Estimates for ideal, clean interfaces

Formula & Functional & Remark & W$_{sep}$ [J m-2] \\
\hline
trigonal HfS$_{2}$(0001) on top of tetragonal Ca$_{4}$As$_{2}$O(001) & surrogate r2SCAN+rVV10 & - & 0.6 \\
Fm-3m ThGe(100) on Im-3m W(100) & surrogate r2SCAN+rVV10 & - & 3.5 \\
cubic NiAl(110) on top of layered perovskite Ca$_{3}$Ti$_{2}$O$_{7}$(100) & surrogate r2SCAN+rVV10 & this method failed a lab check: work of separation & 1.1 \\
chalcopyrite MgGeAs$_{2}$(110) on top of cubic KZnF$_{3}$(110) & surrogate r2SCAN+rVV10 & - & 1 \\
rhombohedral RbLuSe$_{2}$(0001) on top of tetragonal Pr$_{2}$O$_{2}$Te(101) & surrogate r2SCAN+rVV10 & - & 0.7 \\
cubic ScPt(110) on top of orthorhombic AlTaO$_{4}$(010) & surrogate r2SCAN+rVV10 & this method failed a lab check: work of separation & 2.1 \\
α-CaF$_{2}$(111) on top of cubic GaAs(111)B & surrogate r2SCAN+rVV10 & - & 0.5 \\
tetragonal AlInAs$_{2}$(112) [zincblende (110)] on top of orthorhombic BaZnF$_{4}$(010) & surrogate r2SCAN+rVV10 & - & 0.8 \\
TaN(10$\bar{1}$0) (P$\bar{6}$m2) on top of cubic FeCo(110) & surrogate r2SCAN+rVV10 & - & 3 \\
P4/mcc NbTe4(100) on Pnma P2O5(100) & surrogate r2SCAN+rVV10 & this method failed a lab check: work of separation & 0.2 \\
orthorhombic ZrSi(010) on top of cubic YB$_{12}$(111) & surrogate r2SCAN+rVV10 & - & 4 \\
P63/mmc Os(10-11) on Fm-3m DyH2(111) & surrogate r2SCAN+rVV10 & - & 3.5 \\
Pnma SrNbO3(100) on Fm-3m Co2MnGa(110) & surrogate r2SCAN+rVV10 & - & 2.8 \\
cubic TaC(100) on top of tetragonal V$_{3}$B$_{2}$(110) & surrogate r2SCAN+rVV10 & - & 4.8 \\
orthorhombic perovskite SrNbO$_{3}$(010) on top of face-centered cubic Pd(100) & surrogate r2SCAN+rVV10 & - & 3.2 \\
β-DyH$_{2}$(110) on top of cubic CoGa(110) & surrogate r2SCAN+rVV10 & - & 2 \\